Machine-learning estimates, not calculations

surrogate r2SCAN+rVV10 predicts that orthorhombic Nb₃B₄ (001)/α-V₃S (110) has an ideal work of separation (W_sep) of 4.94 J/m².
surrogate r2SCAN+rVV10 predicts that Pm-3m RuAl(111) on Cmcm TaB(010) has an ideal work of separation (W_sep) of 5.71 J/m².
surrogate r2SCAN+rVV10 predicts that TiSi₂ (010) (Fddd)/cubic HfC (100) has an ideal work of separation (W_sep) of 2.21 J/m².
surrogate r2SCAN+rVV10 gives rhombohedral RbNdSe₂ (0001)/trigonal CaMg₂As₂ (0001) an ideal work of separation (W_sep) of 0.29 J/m².